| compound | space group | case | method | remark | result |
|---|---|---|---|---|---|
| F7HfPu | P21, No. 4 | - | ML-r²SCAN+U | - | hole effective mass mh* 48 m₀ |
| Bi2O6S | P-3m1, No. 164 | - | ML-r²SCAN | - | estimated Eg 2.95 eV |
| Ca2NNa5 | R-3m, No. 166 | - | ML-r²SCAN | - | ρ(300 K) 5.2 μΩ·cm |
| GaSb/Al0.1875Ga0.8125As0.25Sb0.75 on GaSb(001) | - | - | ML-HSE06 with spin–orbit coupling | this method failed a lab check | VBO (first layer relative to the second layer) 0.12 eV |
| largely disordered BaRu on an amorphous HfO2 substrate | - | - | ML-r²SCAN | a learned potential made the glass; this method failed a lab check | effective work function 3.31 eV |
| SrCO3 | R-3c | (11-20) surface | ML-r²SCAN | - | VBM depth below vacuum 5.69 eV |
| Tc in Pt at 650 K | - | - | ML-r²SCAN | - | ΔG_seg (bulk → GB) 0.01 eV |
| crystalline Zr3Pd on an amorphous HfO2 substrate, with 2 interfacial O atoms per nm² | - | - | ML-r²SCAN | a learned potential made the glass; this method failed a lab check | effective work function 3.58 eV |
| Hf0.54B0.4P0.06 glass | - | - | ML-r²SCAN | a learned potential made the glass | ΔEf -0.51 eV atom⁻¹ |
| AuMoNSb(10-12) surface | P63mc, No. 186 | - | ML-r²SCAN | - | surface formation energy 0.63 J/m² |
| In0.17Ge0.39Se0.44 glass | - | - | ML-r²SCAN+rVV10 | a learned potential made the glass | volumetric mass density 5.23 g/cm³ |
| W0.62Mg0.38O2.24 glass | - | - | ML-r²SCAN+rVV10 | a learned potential made the glass | volumetric mass density 5.41 g/cm³ |